formula & space group & case & theory & remark & result \\
\hline
Al1 Cu2 Fe1 S2 Se2 & C2, no. 5 & Cu_i migration, ion charge: 1, path: the easiest & ML-r2SCAN on a learned potential's paths & - & migration barrier E_m 0.13 eV \\
Ta8Ru & R-3 & (0001) surface & ML-DFT-PBEsol & - & workfunction 3.93 eV \\
Y6SeS12 & R-3 & Se on Y's site & ML-r2SCAN with HSE06 band edges & further charges may be stable & (+1/0) charge transition level above the VBM 0.71 eV \\
Cr3Si on AlGaN2(000-1) & - & - & ML-DFT-r2SCAN & - & energy per unit interface area 2.34 J m⁻² \\